Estimates for ideal, clean interfaces

{"formula": "P63/mmc Ru(0001) on P63/mmc InSe(0001)", "xc": "surrogate r2SCAN+rVV10", "remark": "this method failed a lab check: work of separation", "ideal work of separation [J/m2]": 1.21}
{"formula": "tetragonal Rb2HgO2 (101)/hexagonal magnesium telluride (11-20) interface", "xc": "surrogate r2SCAN+rVV10", "ideal work of separation [J/m2]": 0.59}
{"formula": "Pna21 MgGeN2(100) on R-3m CsICl2(01-12)", "xc": "surrogate r2SCAN+rVV10", "ideal work of separation [J/m2]": 0.49}
{"formula": "hexagonal LaGa2 (0001)/rhombohedral diyttrium carbide (0001) interface", "xc": "surrogate r2SCAN+rVV10", "ideal work of separation [J/m2]": 2.8}
{"formula": "film of lithium (110) on CoO-terminated PtCoO2 (01−11)", "xc": "surrogate r2SCAN+rVV10", "remark": "this method has passed no lab check, and failed one on pairs that react", "ideal work of separation [J/m2]": 2.66}
{"formula": "P-3m1 ZrTe2(0001) on P4132 Ta3Al2C(110)", "xc": "surrogate r2SCAN+rVV10", "ideal work of separation [J/m2]": 1.16}
{"formula": "P-62m TaN(11-20) on Fm-3m HoS(100)", "xc": "surrogate r2SCAN+rVV10", "ideal work of separation [J/m2]": 1.9}
{"formula": "cubic cobalt disilicide (111)/cubic TmAu (111) interface", "xc": "surrogate r2SCAN+rVV10", "ideal work of separation [J/m2]": 2.85}